Output of a DFT surrogate for real and hypothetical materials:

Task: estimate the ML-RPBE result for the (11-1) surface of Fe3Co (P2/m).
Answer: adsorption energy of S by RPBE -2.10 eV